Task: estimate the ML model of a dielectric-dependent hybrid + spin-orbit coupling result for the SrSnO3–SrZr0.25Sn0.75O3 heterointerface grown on BaSn0.25Ti0.75O3(001) (remark: this method failed a lab check).
Answer: Ec(SrZr0.25Sn0.75O3) - Ec(SrSnO3) 1.1 eV

Task: estimate the ML-r2SCAN result for amorphous SiO2/HfO2 with a mixed-oxide dipole layer (50% Al, 50% Bi) (remark: a learned potential made the glass; this method failed a lab check; the HfO2 is largely crystalline).
Answer: ΔVt -0.35 V

Q: What does ML-r2SCAN give for the Co-Ni-Cu compound Co2Ni2Cu (space group P-3m1, trigonal)?
A: The E_form is 0.0 eV atom⁻¹.

Task: estimate the ML-r2SCAN+rVV10 result for a Sb (0001) coating on Ti5Si3 (10−10) (remark: this method failed a lab check).
Answer: work of separation (WoS) 1.4 J/m²

Q: What does ML-r2SCAN+rVV10 give for two-layer Cd3Se2O6Cl2 (remark: this method failed a lab check)?
A: The interlayer separation energy is 0.33 J/m².

Q: What does ML-r2SCAN give for Zn0.64B0.36O1.011N0.112 glass (remark: a learned potential made the glass)?
A: The ε(0) is 10.

Task: estimate the ML-r2SCAN result for Ni4GeB (space group C2/c).
Answer: estimated bandgap 0.0 eV

Task: estimate the ML-HSE06 result for gold indium selenide (Au2InSe3) (space group Cc, monoclinic).
Answer: estimated bandgap 0.0 eV

Q: What does ML-r2SCAN+rVV10 with HSE06 band edges give for a Rh (111) coating on PbWO4 (001)?
A: The barrier height ΦBn is 1.8 eV.

Q: What does ML-r2SCAN give for RuGa in contact with ZnS (001)?
A: The interface energy per unit area is 0.9 J/m².

Task: estimate the ML-r2SCAN result for C21H15BrO (space group P42nm, tetragonal) (at T = 300 K).
Answer: monoisotopic lattice thermal conductivity 1.4 W/m-K

Task: estimate the ML-r2SCAN result for the Mn-Al-Fe-Pd compound Mn7Al4FePd20 (space group C2/m, monoclinic).
Answer: Drude plasma energy ħΩ_p 3.4 eV